Machine-learning estimates, not calculations

Calculations on the fluorine–strontium complex (F<sub>i</sub>–Sr<sub>Si</sub>) in Si<sub>2</sub>N<sub>2</sub>O [Cmc2<sub>1</sub>] with ML-estimated HSE06 yield a pair binding energy (Fermi energy at mid-gap, positive = bound) of -0.16 eV.
With ML-predicted r²SCAN, we obtain for diffusion of the Ta<sub>Al</sub>-V<sub>Al</sub> complex in corundum Al<sub>2</sub>O<sub>3</sub> (charge state -2) a migration barrier of 2.71 eV.
Calculations on the selenium–indium complex (Se<sub>O</sub>–In<sub>Ga</sub>) in monoclinic Ga<sub>2</sub>O<sub>3</sub> with estimated HSE06 yield a pair binding energy (In<sub>Ga</sub><sup>0</sup> + Se<sub>O</sub><sup>0</sup> -> (In<sub>Ga</sub>-Se<sub>O</sub>)<sup>0</sup>, positive = bound) of -0.1 eV.
With ML-estimated r²SCAN, we obtain for interstitial titanium (Ti<sub>i</sub>) diffusion in monoclinic HfO<sub>2</sub> (charge state +1) a migration barrier of 2.7 eV.
With estimated HSE06, we obtain for the sulfur–hafnium complex (S<sub>N</sub>–Hf<sub>Si</sub>) in β-Si<sub>3</sub>N<sub>4</sub> (remark: shallow levels aren't counted) a (1+/0) level relative to the valence band maximum of 3.81 eV.
With ML-HSE06, we obtain for the zirconium–hafnium complex (Zr<sub>i</sub>–Hf<sub>Zr</sub>) in monoclinic ZrO<sub>2</sub> [P2<sub>1</sub>/c] a pair binding energy (neutral pair from neutral constituents, positive = bound) of 0.15 eV.
With estimated HSE06, we obtain for Pd on Si's site next to interstitial Na in diamond cubic Si [Fd-3m] a pair binding energy (Pd<sub>Si</sub><sup>1-</sup> + Na<sub>i</sub><sup>1+</sup> -> (Pd<sub>Si</sub>-Na<sub>i</sub>)<sup>0</sup>, positive = bound) of 0.57 eV.
With ML-predicted HSE06, we obtain for the carbon–selenium complex (C<sub>i</sub>–Se<sub>O</sub>) in low quartz (SiO<sub>2</sub>) a pair binding energy (Se<sub>O</sub><sup>0</sup> + C<sub>i</sub><sup>2-</sup> -> (Se<sub>O</sub>-C<sub>i</sub>)<sup>2-</sup>, positive = bound) of 1.04 eV.
Calculations on the zinc–tantalum complex (Zn<sub>Ga</sub>–Ta<sub>Ga</sub>) in wurtzite GaN [P6<sub>3</sub>mc] with ML-predicted HSE06 yield a pair binding energy (Ta<sub>Ga</sub><sup>2+</sup> + Zn<sub>Ga</sub><sup>1-</sup> -> (Ta<sub>Ga</sub>-Zn<sub>Ga</sub>)<sup>1+</sup>, positive = bound) of 1.08 eV.
Calculations on B on Mg's site next to interstitial Li in MgO [Fm-3m] with ML-HSE06 yield a pair binding energy (B<sub>Mg</sub><sup>2-</sup> + Li<sub>i</sub><sup>1+</sup> -> (B<sub>Mg</sub>-Li<sub>i</sub>)<sup>1-</sup>, positive = bound) of 2.12 eV.
Calculations on interstitial vanadium complexed with a native germanium interstitial in rutile GeO<sub>2</sub> [P4<sub>2</sub>/mnm] with estimated HSE06 (remark: shallow levels aren't counted) yield a (1+/0) level's depth below the conduction band minimum of 0.2 eV.
Calculations on the oxygen–phosphorus complex (O<sub>i</sub>–P<sub>In</sub>) in InGaZnO<sub>4</sub> [P2/m] (alloy in an ordered configuration) with surrogate HSE06 yield a pair binding energy (P<sub>In</sub><sup>2+</sup> + O<sub>i</sub><sup>0</sup> -> (P<sub>In</sub>-O<sub>i</sub>)<sup>2+</sup>, positive = bound) of 0.45 eV.